Estimates for ideal, clean interfaces

YGe₃(010) (Cmcm)/Sn(100) (I4₁/amd) stack by ML-r2SCAN+rVV10 => work of separation 1.87 J/m2